Surrogate-model predictions

Compound & Theory & Remark & Ideal work of separation (W$_{sep}$) [J/m2] \\
\hline
film of CoSi(111) on Mo(110) & ML-r2SCAN+rVV10 & - & 4.9 \\
P-3m1 Ag2BaS2(0001) on R-3m Ca2PI(0001) & ML-r2SCAN+rVV10 & - & 0.31 \\
film of rhombohedral LaAlO$_{3}$(11-20) on CuInO$_{2}$(01-12) & ML-r2SCAN+rVV10 & - & 1.24 \\
film of NiMnSb(100) on CsBr(110) & ML-r2SCAN+rVV10 & this method failed a lab check: work of separation & 0.63 \\
film of ZrPtGe(100) on cubic LaAlO$_{3}$(110) & ML-r2SCAN+rVV10 & this method failed a lab check: work of separation & 2.29 \\
Pm-3m LaPd3(110) on Fm-3m Cu(111) & ML-r2SCAN+rVV10 & - & 3.04 \\
film of Pd(100) on Sr$_{2}$In$_{2}$O$_{5}$(100) & ML-r2SCAN+rVV10 & this method failed a lab check: work of separation & 1.82 \\
film of TiAlN$_{2}$(001) [rock salt (100)] on FeNi$_{3}$(111) & ML-r2SCAN+rVV10 & - & 3.03 \\
film of VH$_{2}$(110) on BaTe(100) & ML-r2SCAN+rVV10 & this method failed a lab check: work of separation & 0.76 \\
film of ThP(100) on SnF$_{4}$(001) & ML-r2SCAN+rVV10 & this method failed a lab check: work of separation & 1.66 \\
film of Re(0001) on CsF(100) & ML-r2SCAN+rVV10 & this method failed a lab check: work of separation & 0.5 \\
I4/m Zr5Te4(110) on P31c Si3N4(10-10) & ML-r2SCAN+rVV10 & this method failed a lab check: work of separation & 1.74 \\
film of TaB(010) on Ru$_{2}$Si(010) & ML-r2SCAN+rVV10 & - & 5.55 \\
Fm-3m Pb(111) on P-3m1 SiTe2(01-11) & ML-r2SCAN+rVV10 & - & 0.59 \\
Pm-3m TiTc(100) on Cmcm TlI(001) & ML-r2SCAN+rVV10 & this method failed a lab check: work of separation & 1.32 \\
film of Pd$_{2}$B(101) on MoSe$_{2}$(0001) & ML-r2SCAN+rVV10 & this method failed a lab check: work of separation & 0.84 \\
Fm-3m SrF2(110) on F-43m CuI(100) & ML-r2SCAN+rVV10 & - & 0.33 \\
film of LiH(100) on tetragonal GeO$_{2}$(100) & ML-r2SCAN+rVV10 & - & 0.84 \\
film of Pd(111) on LiF(100) & ML-r2SCAN+rVV10 & this method failed a lab check: work of separation & 0.45 \\
P42/nmc ZrO2(001) on R-3 CaSnO3(0001) & ML-r2SCAN+rVV10 & - & 0.72 \\
cubic Rb2PtCl6(110) covered by CrB-type NiB(110) & ML-r2SCAN+rVV10 & this method failed a lab check: work of separation & 0.61 \\
Pm-3m HfRu(100) on Fm-3m NbN(100) & ML-r2SCAN+rVV10 & - & 5.09 \\
I41/amd Zr9S2(001) on F-43m NdPdBi(100) & ML-r2SCAN+rVV10 & this method failed a lab check: work of separation & 2.59 \\
P4/nmm BiOF(001) on P-3m1 Rb2PtC2(10-10) & ML-r2SCAN+rVV10 & - & 0.32 \\